We used a machine-learned model to estimate what the named method would give for every value below; these are not calculations or measurements. Some random noise has been added.

Evaluating the binding energy (positive if they attract) (between neutral defects) for a Pt–Nb defect pair (Pt_Ge–Nb_i) in diamond-cubic Ge with estimated HSE06 hybrid DFT gives about 1.7 eV.
In this work, the binding energy (neutral pair from neutral constituents, energy cost of separating the pair) for Ga on Si's site next to interstitial Au in zinc-blende SiGe (F-43m, an ordered alloy) at the estimated HSE06 hybrid DFT level is 1.1 eV.
Within estimated HSE06 hybrid DFT, the binding energy (neutral defects, isolated defects minus complex) for the (Cd_Ge + Cd_Ge) complex in diamond-cubic Ge (Fd-3m) comes to 1.05 eV.
For reference, the estimated HSE06 hybrid DFT binding energy (positive if they attract) (between neutral defects) for an Ag–Pd defect pair (Ag_Ge–Pd_i) in zinc-blende Si0.5Ge0.5 (F-43m, No. 216, ordered alloy structure) is 1.4 eV.
